Learned estimates of DFT results (not calculations):

* MgBeTe2 [I-42d], at 300 K: ML-r²SCAN phonon thermal conductivity of the isotopically pure crystal 17.0 W/m·K
* interface between N and a-SiO2: ML-r²SCAN (remark: a learned potential made the glass; this method failed a lab check) Φm,eff 4.02 eV
* PdS2 monolayer/Co(10-10): ML-r²SCAN+rVV10 with HSE06 band edges (remark: this method failed a lab check) Ec − EF at the interface 0.88 eV
* Fm-3m NaCl(100)/Fd-3m LiGa(110) stack: ML-r²SCAN+rVV10 (remark: this method failed a lab check) work per unit area to separate the interface into two free surfaces 0.33 J/m2
* La8NbCu6Ru8O36 [Im-3]: ML-r²SCAN E_form -2.09 eV/atom
* Zr3Ni7Si4 [C2/m], (112) surface: ML-r²SCAN work function 4.39 eV
* Cs2YErHg2Se6 [Cm]: ML-r²SCAN+rVV10 conduction-band effective mass 0.30 m_e
* (Mo,In)Ox-inserted amorphous SiO2/HfO2 (inserted cations: 50% Mo, 50% In): ML-r²SCAN (remark: a learned potential made the glass; this method failed a lab check; the HfO2 is largely crystalline) threshold voltage shift ΔVth -0.194 V
* R-3 NiTiO3(10-11) on C2/m Sc2Si2O7(110), fit 2: ML-r²SCAN+rVV10 (remark: this method failed a lab check) work per unit area to separate the interface into two free surfaces 1.28 J/m2
* α-In2Se3 monolayer (tetrahedral In down)/Pb(100): ML-r²SCAN+rVV10 unrelaxed interfacial cleavage energy 0.28 J/m2
* Al(001)/LaAlO3(11−20): ML-r²SCAN+rVV10 (remark: this method failed a lab check) reversible work per unit area to separate the interface into two free surfaces 1.26 J/m2
* interface of BiAlO3 with BaTiO3, coherently strained to (001)-oriented BaTi0.25Ge0.75O3: an ML model of a dielectric-dependent hybrid+SOC (remark: this method failed a lab check) conduction band step from BiAlO3 to BaTiO3 0.03 eV
* F-43m CdSe(110)/Fm-3m BaO(100) stack: ML-r²SCAN+rVV10 (remark: this method failed a lab check) work per unit area to separate the interface into two free surfaces 0.51 J/m2
* Cu2AsPd6O10 [I41/amd], (105)-oriented surface: ML-r²SCAN specific surface energy 1.17 J/m2
* PdBeAl2 [P4/mmm], (111)-oriented surface: an ML model of the study of adsorption in HSE06 (starting from r²SCAN's structures) E_ads of H2O (HSE06) -0.60 eV
* C16H16O3 [P-1]: ML-r²SCAN electronic dielectric permittivity εel (r2SCAN meta-GGA) 2.88